In place of calculations or measurements, all entries below give a machine-learned model's estimate of what the named method would yield. Some random noise has been added.

The estimated r2SCAN solute segregation energy (energy with the dopant at its preferred interface site less that with it in the semiconductor) for CoSi on Ge(001) with Nb at an interstitial site at the interface (remark: an idealized interface) is -3.5 eV.
Density functional theory with estimated r2SCAN puts the segregation energy (negative when the best interface site is more stable than a site inside the semiconductor) for Hf4CuSi4 on Si(110) with Ni at an interstitial site at the interface (remark: an idealized interface) at -2.4 eV.
With the estimated r2SCAN functional, the interfacial work of separation (both surfaces relaxed, impurity retained by the one that binds it more strongly) for Cu(111) in contact with B-ended aluminium diboride-type NbB2(0001) across an interface containing 10.7 P atoms per square nanometre (remark: not checked against measurements) works out to about 0.9 J/m².
Next is the nearest-neighbour configuration of an extra Cl atom between lattice sites and the O_i defect in GeO2 (P3121), where estimated HSE06 puts the neutral-pair binding energy (positive when the pair is more stable than its separate neutral parts) at 0.8 eV.
